# Estimates from a network trained on simulations

ML-r²SCAN+U shifted to the HSE06 gap gives Na2InMoF8 [Cc] a long-wavelength limit of the optical refractive index n<sub>∞</sub> of 1.50.